Machine-learning estimates, not calculations

SiC, Lu in interstitial configuration in charge state +3, 4H by ML-estimated r2SCAN → migration enthalpy 2.45 eV